Q: What does ML-DFT (r2SCAN) give for K₂La₄CdB₂O₁₁ (P1̄) (at 300 K)?
A: The Γ_4ph as a percentage of Γ_total for heat-carrying phonons is 8.7.

Q: What does ML-r²SCAN+rVV10 give for C₁₆H₁₂N₃O₄Re (P1̄)?
A: The pressure derivative of the band gap is -66 meV/GPa.